1. triclinic Li₂₆Ca₃Mg₉In [P1̄, No. 2]: ML-r2SCAN+rVV10 estimated band gap 0.00 eV